formula & symmetry & system & functional & remark & result \\
\hline
monoclinic Ba3SrCa8Mg3CdSe16 & P21/m, #11 & - & ML-r2SCAN+rVV10 & - & cohesive energy 4.44 eV/atom \\
Sr3La4O9 & R3 & - & ML-DFT-r2SCAN & - & largest longitudinal d 8.3 pC/N \\
V3Ni2Ru2Rh5 & Ama2 & - & ML-DFT-r2SCAN & - & states at Fermi level 0.77 per eV per atom \\
ZnSn2Sb2 & P222 & - & ML-r2SCAN+rVV10 & - & elastic constant (C12) 31 GPa \\
rhombohedral La2NiAu & R-3m, #166 & - & ML-DFT-r2SCAN & - & cohesive energy 4.47 eV/atom \\
Gd2GeO5 & C2/c & (001) surface, from the bulk band edges & ML-DFT-r2SCAN & - & electron affinity 1.15 eV \\
orthorhombic LaCoZn2 & C222, #21 & - & ML-DFT-r2SCAN & - & states at the Fermi level 0.435 per eV per atom \\
monoclinic PC2SO & P21/c, #14 & - & ML-DFT-r2SCAN & - & gap slope with pressure -135 meV/GPa \\
triclinic Mg2ZrGa4Pd9 & P1, #1 & - & ML-DFT-r2SCAN & - & cohesive energy 4.26 eV/atom \\
monoclinic Pt8IrAg2 & C2/m, #12 & - & ML-DFT-r2SCAN & - & interband ε2 (0.75 eV) 114 \\
cubic SnTe3O8 & Ia-3, #206 & Cl at the O position (Cl_O), optimal growth conditions for forming the defect & ML-r2SCAN with HSE06 band edges & further charges may be stable & formation energy with Fermi level at valence band top (charge 0) 2.32 eV \\
rhombohedral Na2LiAl3F12 & R-3m, #166 & - & ML-DFT-r2SCAN & - & strongest infrared line's intensity 1153 km/mol \\
tetragonal In4Ni18Pd3PtRh6 & P4/nmm, #129 & - & ML-DFT-r2SCAN & - & bulk over shear modulus 2.47 \\
rhombohedral Ti2PdB & R3m, #160 & - & ML-DFT-r2SCAN & - & wavelength (dip in reflectance) 493 nm \\
tetragonal Ag3CuS2 & I41/a, #88 & - & ML-r2SCAN shifted to the HSE06 gap & - & birefringence at long wavelengths 0.048 \\
orthorhombic TaSi & Immm, #71 & - & ML-DFT-r2SCAN & - & elastic constant (C66) 119.1 GPa \\